Surrogate-model predictions

Compound  Method  Interfacial work of separation [J/m^2]
Pm-3m YPd3(100) on Im-3m Cs(100)  estimated r2SCAN+rVV10  1.4